Output of a DFT surrogate for known or invented materials

formula  space group  theory  magnetic moment [μB per atom]
Na2Rb3WO6  C2/m  ML-r2SCAN  0.090
C16Ca3Cl3Na  P3m1  ML-r2SCAN+rVV10  0.000
Co4Si3  Pnma  ML-r2SCAN  0.259
cadmium aluminate  I-4  ML-HSE06  0.000
GaTiN  R-3m  ML-r2SCAN  0.000
Co8CrLa3  R3m  ML-r2SCAN  0.781
Ca4GeNi3  Pm  ML-r2SCAN  0.001
C12H14N2O  P21  ML-r2SCAN  0.000
Zn3Ga12SiN12O5  Cmc21  ML-r2SCAN  0.000
Li2Ni5O8Pb  P4_122  ML-r2SCANh  0.001
BeInNi2  P4_2/mmc  ML-r2SCAN  0.000
Hf7MgN5Ti3  Cmmm  ML-r2SCAN  0.000